Neural-network predictions for real and hypothetical materials

At the ML-r2SCAN meta-GGA level, Al₁₀C₅N₅O (P4/mmm, tetragonal) shows a net magnetization of 0.00 μB per atom.
At the ML-r²SCAN+rVV10 level, AgCdAlO3 (Cm) shows a ΘD of 285 K.
According to ML-r2SCAN meta-GGA, Ce₄ZnGa₂ (R-3m, rhombohedral) has a bulk resistivity times mean free path along the axis where the product is largest of 35 ×10⁻¹⁶ Ω m².
At the ML-r²SCAN+U level, double perovskite La₂MgZrO₆ shows a Young's modulus E of 200 GPa.